Estimates for ideal, clean interfaces

Pm-3m LaPb3(100) on Fm-3m TaN(100) / surrogate r²SCAN+rVV10 / work of separation 1.33 J/m²
face-centered cubic Au(111)/simple cubic Po(100) stack / surrogate r²SCAN+rVV10 / work of separation 1.13 J/m²
cubic SrMg(110)/cubic Na₂Se(110) stack / surrogate r²SCAN+rVV10 (remark: this method failed a lab check: work of separation) / work of separation 0.59 J/m²
rhombohedral KYS₂(101̄4)/cubic BaSnO₃(100) stack / surrogate r²SCAN+rVV10 / work of separation 2.05 J/m²
monoclinic ZrTe₃(001)/orthorhombic GdScO₃(001) stack / surrogate r²SCAN+rVV10 (remark: this method failed a lab check: work of separation) / work of separation 0.6 J/m²
tetragonal TiH₂(101)/tetragonal Zr₃Te(100) stack / surrogate r²SCAN+rVV10 / work of separation 2 J/m²
cubic MgPd(110)/tetragonal Ga₂Te₅(100) stack / surrogate r²SCAN+rVV10 (remark: this method failed a lab check: work of separation) / work of separation 1.2 J/m²
Pt(111) bonded to Nb₂C(011̄2) / surrogate r²SCAN+rVV10 (remark: this method has passed no lab check, and failed one on pairs that react) / work of separation 4.7 J/m²
cubic Cu₃Au(100)/tetragonal MoSi₂(110) stack / surrogate r²SCAN+rVV10 / work of separation 3.54 J/m²
orthorhombic perovskite SrNbO₃(100)/CsCl-type HoRh(110) stack / surrogate r²SCAN+rVV10 / work of separation 2.47 J/m²
hexagonal close-packed Os(101̄1)/hexagonal La(0001) stack / surrogate r²SCAN+rVV10 / work of separation 4.02 J/m²
Pm-3m NiAl(110) on I-42m Cu2HgSiTe4(110) / surrogate r²SCAN+rVV10 (remark: this method failed a lab check: work of separation) / work of separation 1.04 J/m²
hexagonal Sr₃GaN₃(0001)/trigonal CaMg₂As₂(0001) stack / surrogate r²SCAN+rVV10 / work of separation 1.83 J/m²
tetragonal FePd(101)/tetragonal Y₂BiO₂(001) stack / surrogate r²SCAN+rVV10 / work of separation 2.82 J/m²
cubic MgRh₂O₄(100)/cubic SnF₃(100) stack / surrogate r²SCAN+rVV10 / work of separation 1.51 J/m²
α-Al(111)/CsCl-type TbMg(110) stack / surrogate r²SCAN+rVV10 / work of separation 1.85 J/m²